Estimates for ideal, clean interfaces

| formula | functional | remark | result |
|---|---|---|---|
| cubic CoSi2(110)/cubic AcH2(111) interface | surrogate r2SCAN+rVV10 | - | work per unit area to separate the interface into two free surfaces 2.22 J/m² |
| P42/n Zr3Si(110) on Fm-3m Pt(110) | surrogate r2SCAN+rVV10 | - | work per unit area to separate the interface into two free surfaces 6.15 J/m² |
| hexagonal ScB2(10-11)/orthorhombic Nb2B3(010) interface | surrogate r2SCAN+rVV10 | - | work per unit area to separate the interface into two free surfaces 3.42 J/m² |
| orthorhombic WTe2(001)/cubic Ge(111) interface | surrogate r2SCAN+rVV10 | this method failed a lab check: work of separation | work per unit area to separate the interface into two free surfaces 0.54 J/m² |
| orthorhombic Ni2Si(101)/tetragonal AgInS2(110) interface | surrogate r2SCAN+rVV10 | this method failed a lab check: work of separation | work per unit area to separate the interface into two free surfaces 1.71 J/m² |
| hexagonal Ti2GaC(10-10)/orthorhombic TaB(001) interface | surrogate r2SCAN+rVV10 | - | work per unit area to separate the interface into two free surfaces 3.06 J/m² |
| P63/mmc Ti(10-10) on Pnma Cr3C2(101) | surrogate r2SCAN+rVV10 | - | work per unit area to separate the interface into two free surfaces 5.77 J/m² |
| cubic LaNi2(100)/cubic Ag(110) interface | surrogate r2SCAN+rVV10 | - | work per unit area to separate the interface into two free surfaces 2.27 J/m² |
| cubic MgPd(110)/cubic Cu3TaSe4(110) interface | surrogate r2SCAN+rVV10 | this method failed a lab check: work of separation | work per unit area to separate the interface into two free surfaces 1.14 J/m² |
| cubic Ti3AlC(100)/TiSi2(111) (Fddd) interface | surrogate r2SCAN+rVV10 | - | work per unit area to separate the interface into two free surfaces 3.04 J/m² |
| cubic NbO(100)/monoclinic Ni3Sn4(001) interface | surrogate r2SCAN+rVV10 | - | work per unit area to separate the interface into two free surfaces 2.9 J/m² |
| hexagonal HfB2(0001)/cubic TmIn3(111) interface | surrogate r2SCAN+rVV10 | - | work per unit area to separate the interface into two free surfaces 3.58 J/m² |
| Al(111)/YTaO4(010) interface | surrogate r2SCAN+rVV10 | this method failed a lab check: a work of adhesion's change between two substrates | reversible work per unit area to separate the interface into two free surfaces 0.83 J/m² |
| monoclinic NbTe2(20-1)/trigonal ZrS2(0001) interface | surrogate r2SCAN+rVV10 | this method failed a lab check: work of separation | work per unit area to separate the interface into two free surfaces 0.34 J/m² |
| cubic MgPd(111)/orthorhombic CaTiO3(010) interface | surrogate r2SCAN+rVV10 | this method failed a lab check: work of separation | work per unit area to separate the interface into two free surfaces 1.71 J/m² |
| cubic TiC(100)/cubic VIr3(100) interface | surrogate r2SCAN+rVV10 | - | work per unit area to separate the interface into two free surfaces 4.48 J/m² |
| cubic Fe(110)/tetragonal Cu2CdGeSe4(103) interface | surrogate r2SCAN+rVV10 | this method failed a lab check: work of separation | work per unit area to separate the interface into two free surfaces 2.36 J/m² |
| rhombohedral RbLuSe2(10-11)/orthorhombic ScAlN2(010) [wurtzite (10-10)] interface | surrogate r2SCAN+rVV10 | - | work per unit area to separate the interface into two free surfaces 0.7 J/m² |
| cubic RhSi(100)/cubic Na2Se(110) interface | surrogate r2SCAN+rVV10 | this method failed a lab check: work of separation | work per unit area to separate the interface into two free surfaces 0.88 J/m² |
| cubic Nb3Al2C(110)/cubic ZrO2(110) interface | surrogate r2SCAN+rVV10 | this method failed a lab check: work of separation | work per unit area to separate the interface into two free surfaces 2.4 J/m² |
| cubic MgO(100)/SnSe(111) (Cmcm) interface | surrogate r2SCAN+rVV10 | - | work per unit area to separate the interface into two free surfaces 0.42 J/m² |
| La(001)/Ta-terminated Ta2N(10−11) interface | surrogate r2SCAN+rVV10 | this method has passed no lab check, and failed one on pairs that react | reversible work per unit area to separate the interface into two free surfaces 3.22 J/m² |
| P63/mmc Ti3AlC2(0001) on Pm-3m ScPd3(110) | surrogate r2SCAN+rVV10 | - | work per unit area to separate the interface into two free surfaces 4.37 J/m² |
| R-3m LiPb(10-11) on Pm-3m ThRh3(100) | surrogate r2SCAN+rVV10 | - | work per unit area to separate the interface into two free surfaces 3.14 J/m² |
| orthorhombic Ag2BaSnS4(001)/orthorhombic Ba2ZnAs2(010) interface | surrogate r2SCAN+rVV10 | - | work per unit area to separate the interface into two free surfaces 0.79 J/m² |
| orthorhombic LaRh(010)/cubic Cu(111) interface | surrogate r2SCAN+rVV10 | - | work per unit area to separate the interface into two free surfaces 2.27 J/m² |
| orthorhombic Cu3Al(100)/hexagonal CrSb(10-10) interface | surrogate r2SCAN+rVV10 | - | work per unit area to separate the interface into two free surfaces 1.72 J/m² |
| Pbam Pb3O4(110) on Imma Ca3GeO(110) | surrogate r2SCAN+rVV10 | - | work per unit area to separate the interface into two free surfaces 1.78 J/m² |
| Fm-3m Co2MnAl(111) on P-3m1 MgO2H2(0001) | surrogate r2SCAN+rVV10 | this method failed a lab check: work of separation | work per unit area to separate the interface into two free surfaces 0.62 J/m² |
| orthorhombic Pd3S(111)/hexagonal Ti2GaN(0001) interface | surrogate r2SCAN+rVV10 | - | work per unit area to separate the interface into two free surfaces 4.71 J/m² |
| Fm-3m Co2MnSn(110) on Fm-3m Au(111) | surrogate r2SCAN+rVV10 | - | work per unit area to separate the interface into two free surfaces 2.57 J/m² |
| cubic NbRh3(100)/hexagonal Zr5Ge3(10-10) interface | surrogate r2SCAN+rVV10 | - | work per unit area to separate the interface into two free surfaces 4.75 J/m² |